# Neural-network predictions for possibly hypothetical materials

1. Na4Mg4U2Te3S9 in C2/m: ML-r2SCAN hole mass 1.30 m_e
2. AgScP2S6 in P-31c, indium at the sulfur position, at the allowed chemical potentials that minimize its formation energy: ML-r2SCAN+rVV10 with HSE06 band edges (remark: further charges may be stable) formation energy with Fermi level in mid gap 2.83 eV